Approximate values from a learned model for possibly hypothetical materials:

compound	symmetry	case	functional	result
AsNbO6Ti	P-1, No. 2	neutral O vacancy	ML-DFT (r2SCAN)	net moment change per monovacancy (ΔM_vac) -0.001 μB
Mn28Ga6Co10Ir9	P-3m1	-	ML-DFT (r2SCAN)	net magnetization 0.419 T